About these data: all values are estimated by a machine-learned model of the named method and are neither calculated nor measured. Some random noise has been added.

According to ML-estimated r2SCAN+rVV10, the work of separation (relaxed, with the impurity staying on whichever surface gives the lower energy) for the Au(111)/KCl(001) (rock salt type) boundary decorated with 1 ML of B (remark: this method failed a lab check: a work of adhesion's change between two substrates) equals 0.58 J/m^2.
For the binding energy Eb (> 0 is attractive) for neutral defects of Sr on Ge's site next to interstitial Ru in zinc-blende SiGe (F-43m, an ordered alloy), ML-estimated HSE06 hybrid DFT yields 2.5 eV.
The predicted separation energy per unit area (after relaxation, impurity kept on the side that minimizes the energy) for the TiN(001)/Ti-terminated Ti3SiC2(0001) (312 MAX type) boundary decorated with B at an areal density of 7.2 nm^-2 (remark: not checked against measurements), using ML-estimated r2SCAN meta-GGA, is 3.27 J/m^2.
When diamond-cubic Ge (Fd-3m) containing one Zr atom in an interstitial position attached to the vacancy-centred Sn2V cluster is treated with ML-estimated HSE06 hybrid DFT, the capture energy (drop in energy on adding one neutral interstitial to the neutral cluster) is 2.2 eV.
For the binding energy (neutral pair from neutral constituents, positive if bound) of interstitial Pd adjacent to interstitial S in elemental silicon-I, ML-estimated HSE06 hybrid DFT yields 0.8 eV.
As for Al-site Mo complexed with interstitial Nb in θ-aluminum oxide, the pairing energy (positive = bound) for neutral defects with ML-estimated HSE06 hybrid DFT comes out at about 2.93 eV.
